Y6Ir5Zn in Immm | ML-r2SCAN | estimated energy gap 0.00 eV
triclinic H$_4$Pb$_4$Br$_3$NO$_4$ in P-1, No. 2 | ML-r²SCAN+rVV10 | estimated energy gap 3.25 eV